Surrogate-model predictions

Cu(001)/CoSi2(111)
functional: surrogate r²SCAN+rVV10
remark: this method has passed no lab check, and failed one on pairs that react
work of separation: 3.27 J/m²

Ca(001)/Mg-terminated KMgF3(001)
functional: surrogate r²SCAN+rVV10
remark: this method failed a lab check: a work of adhesion's change between two substrates
work of separation: 0.42 J/m²

Ta2C(01-11)/AgAlTe2(103) interface
functional: surrogate r²SCAN+rVV10
remark: this method failed a lab check: work of separation
work of separation: 1.84 J/m²

Cmcm HfGe2(021) on F-43m ZnTe(110)
functional: surrogate r²SCAN+rVV10
remark: this method failed a lab check: work of separation
work of separation: 0.49 J/m²